Machine-learning estimates, not calculations

cubic Rh (100) with an orthorhombic NiSi (011) overlayer was studied in ML-estimated r2SCAN+rVV10, where its work of interfacial separation equals 4.8 J m⁻².

Within ML-estimated r2SCAN+rVV10, P63/mmc Ti2InN(10-10) on Pnma Rb2ZnCl4(011) (remark: this method failed a lab check: work of separation) is found to have a work of interfacial separation of 0.46 J m⁻².

cubic Ag (110) with a hexagonal Pm (0001) overlayer was studied in ML-estimated r2SCAN+rVV10, where its work of interfacial separation equals 2.3 J m⁻².

P-4m2 InGaSb2(100) [zincblende (110)] on Fm-3m K2Pt(110) was studied in ML-estimated r2SCAN+rVV10, where its work of interfacial separation equals 0.81 J m⁻².

Within ML-estimated r2SCAN+rVV10, cubic Nb3Sn (100) with a tetragonal Hf5Te4 (110) overlayer is found to have a work of interfacial separation of 1.86 J m⁻².

rhombohedral MgTiO3 (10-14) with a rhombohedral InBO3 (10-14) overlayer was studied in ML-estimated r2SCAN+rVV10, where its work of interfacial separation equals 1.76 J m⁻².

Within ML-estimated r2SCAN+rVV10, Pm-3m Sc3InN(111) on Fm-3m SrF2(111) (remark: this method failed a lab check: work of separation) is found to have a work of interfacial separation of 1.25 J m⁻².

cubic SrCl2 (111) with a cubic VH2 (111) overlayer was studied in ML-estimated r2SCAN+rVV10 (remark: this method failed a lab check: work of separation), where its work of interfacial separation equals 0.29 J m⁻².